Surrogate-model predictions

According to estimated r²SCAN+rVV10, a film of Nb4N5(100) on aluminum diboride (0001) has a work of separation per unit area of 2.83 J/m^2. At the estimated r²SCAN+rVV10 level, Cmc21 MoP2(111) on Fm-3m Li2S(110) (remark: this method failed a lab check: work of separation) shows a work of separation per unit area of 0.62 J/m^2. At the estimated r²SCAN+rVV10 level, R-3m SrSn2As2(0001) on Pm-3m SrTl(111) shows a work of separation per unit area of 0.98 J/m^2. According to estimated r²SCAN+rVV10, a film of tantalum dioxide (100) on tantalum(V) nitride (001) (remark: this method failed a lab check: work of separation) has a work of separation per unit area of 1.49 J/m^2.